CSc$_4$Sn$_2$ (space group I4/mmm)
functional: ML-r2SCAN
bulk modulus: 84 GPa

BCZr$_2$ (space group P2$_1$/m)
functional: ML-r2SCAN
bulk modulus: 194 GPa

Au5O4(SbO4)2 (space group C2)
functional: ML-r2SCAN+U
bulk modulus: 78 GPa

BaIn$_9$Pt$_2$ (space group P6/mmm)
functional: ML-r2SCAN
bulk modulus: 58 GPa

Be3TeSe2 (space group Imm2)
functional: ML-r2SCAN+rVV10
bulk modulus: 73 GPa

Ta2Si2AgTe2Se6 (space group Cm)
functional: ML-r2SCAN+rVV10
bulk modulus: 33 GPa

Zr4Si4Sb2SeS (space group P4mm)
functional: ML-r2SCAN
bulk modulus: 115 GPa

SrCaMg2In4 (space group R-3m)
functional: ML-r2SCAN
bulk modulus: 36 GPa

AuF$_6$Zn (space group P3)
functional: ML-r2SCAN
bulk modulus: 32 GPa

Ca$_7$IrO$_{32}$Sn$_{16}$ (space group P1)
functional: ML-r2SCAN
bulk modulus: 80 GPa

orthorhombic ErRhB$_{4}$ (space group Pbam)
functional: ML-r2SCAN
bulk modulus: 226 GPa

HfTi2O6 (space group Pbcn)
functional: ML-r2SCAN+rVV10
bulk modulus: 205 GPa

C$_4$CuGaN$_4$ (space group F-43m)
functional: ML-r2SCAN
bulk modulus: 48 GPa

La$_6$RuTe$_5$ (space group C2/m)
functional: ML-r2SCAN
bulk modulus: 50 GPa

Ga2Ge2O7 (space group C2/c)
functional: ML-r2SCAN
bulk modulus: 115 GPa

Nb$_3$Ta$_2$W$_3$ (space group Immm)
functional: ML-r2SCAN
bulk modulus: 230 GPa